# Predictions of a model fitted to DFT for known or invented materials

crystal  symmetry  case  functional  remark  result
CdZnS2  P-4m2  Mg on Zn's site, in the growth that favours it most  ML-r2SCAN with HSE06 band edges  further charges may be stable  formation energy with the Fermi level at midgap 0.00 eV
CuIn3As2S2  P-4m2  -  ML-r²SCAN  -  static relative permittivity 15.5
Ba₃Hf₂O₇(001) surface  #139  -  ML-r2SCAN+rVV10  -  E_vac − E_VBM 3.92 eV
Fm-3m CdO(100) on P-3m1 CaMg2As2(0001)  -  -  ML-r2SCAN+rVV10 with HSE06 band edges  -  valence band offset of CdO with respect to CaMg₂As₂ -1.65 eV